crystal  symmetry  system  functional  remark  result
Mg2RuCl6  R-3  -  ML-r²SCAN+rVV10  -  bulk modulus B_0 24.5 GPa
Ta3Zr2C5  C2/m  (100) surface  ML-r²SCAN  -  work function 3.36 eV
Ba2Na4TiSiSn2Te14  I-42m  -  ML-r²SCAN+rVV10  -  effective mass (holes) 1.01 m_0
amorphous As32Si16Se52  -  -  ML-r²SCAN  a learned potential made the glass  ε_s 8.3
Ge2Sb2Te5 (0001) (P-3m1) covered by GeSb2Te4 (0001) (R-3m)  -  -  ML-r²SCAN+rVV10 with HSE06 band edges  -  hole barrier from GeSb2Te4 into Ge2Sb2Te5 0.01 eV
SbAsSe3  P21/c  (11-1) surface, from the bulk band edges  ML-r²SCAN+rVV10  -  IP 5.47 eV
Mg2ZnN2  I4/mmm  -  ML-r²SCAN  -  high-frequency dielectric constant ε_∞ (r2SCAN) 6.01
Zr3AlLa  Cmcm  -  ML-r²SCAN  -  ΔH_f -0.15 eV per atom
TiTlB  Cmcm  -  ML-r²SCAN  -  ħω_p 4.49 eV
CaHfGe2S6  R3  (02-21) surface  ML-r²SCAN+D4  -  E_surf 0.49 J/m2
columbite magnesium niobate  -  Au_Mg center  ML-r²SCAN with HSE06 band edges  further charges may be stable  (+/0) level relative to the valence band maximum 2.66 eV
MoTe2 (0001) (P63/mmc)/ZrSiO4 (110) (I41/amd)  -  -  ML-r²SCAN+rVV10  this method failed a lab check  ideal work of separation (W_sep) 0.27 J/m2
Mo (110) (Im-3m) contact on Cu2GeS3 (010) (Cc)  -  -  ML-r²SCAN+rVV10 with HSE06 band edges  this method failed a lab check  n-type Schottky barrier height 0.23 eV
La2AuSb3  P3m1  -  ML-r²SCAN  -  ħω_p 1.42 eV
1L BiOCl supported on Ru (10-11)  -  -  ML-r²SCAN+rVV10 with HSE06 band edges  this method failed a lab check  n-type Schottky barrier height -0.31 eV
Mo3Pt2InZn3  P-62m  -  ML-r²SCAN  -  ΔH_f -0.13 eV per atom
Cs2Sn  I4/mmm  (001) surface  ML-r²SCAN+rVV10  -  work function 1.63 eV
Pnma LaYO3(100) on F-43m GaSb(110)  -  -  ML-r²SCAN+rVV10 with HSE06 band edges  -  hole barrier from LaYO3 into GaSb -3.28 eV
Al2In2Sb3P  R-3  Sn_In center  ML-r²SCAN+rVV10 with HSE06 band edges  further charges may be stable  (+/0) level relative to the valence band maximum 1.03 eV
Al2AsP  P-4m2  Al vacancy  ML-HSE06  further charges may be stable  (+/0) level relative to the valence band maximum 0.79 eV
Li2Cd(PO4)F  Pnma  -  ML-r²SCAN  without LO-TO splitting  ω_max(Γ) 1112 cm⁻¹
VNi3 (112) (I4/mmm)/SiTe2 (10-10) (P-3m1)  -  -  ML-r²SCAN+rVV10  this method failed a lab check  ideal work of separation (W_sep) 2.59 J/m2
LiMnTlF6  P-31c  -  ML-r²SCAN+U  -  ΔH_f -2.63 eV per atom
Ga4GeO8  C2/m  interstitial O  ML-r²SCAN with HSE06 band edges  further charges may be stable  (+/0) level relative to the valence band maximum 1.56 eV
Sr3Ga2O6  I4/mmm  (001) surface  ML-r²SCAN  -  IP 4.22 eV
Pu4Np2Cu3CN2  Cmcm  (150) surface  ML-r²SCAN  -  r2SCAN-calculated adsorption energy E_ads for NH3 -0.85 eV
SrBiO(BO3)  P21/c  B migration by the vacancy mechanism, charge: 2, path: the easiest  ML-HSE06 on a learned potential's paths  -  activation energy for migration 1.75 eV
KNbO3/PbHfO3 heterojunction (substrate: PbSnO3(001))  -  -  an ML model of a dielectric-dependent hybrid + SOC  this method failed a lab check  electron barrier from KNbO3 into PbHfO3 1.18 eV
Ca6La10ZnGa2Si  Cmcm  -  ML-r²SCAN  -  ħω_p 1.46 eV
amorphous Ti83Sn12Ag5 oxide  -  -  ML-r²SCAN+rVV10  a learned potential made the glass  Young's modulus (Y) 120 GPa
NbZn3  Pm-3m  Va_Zn^0 center, Zn-rich  ML-r²SCAN  -  formation enthalpy 2.25 eV
Fe5Si8AgPt18  C2  -  ML-r²SCAN  -  resistivity ρ at 300 K 61 μΩ cm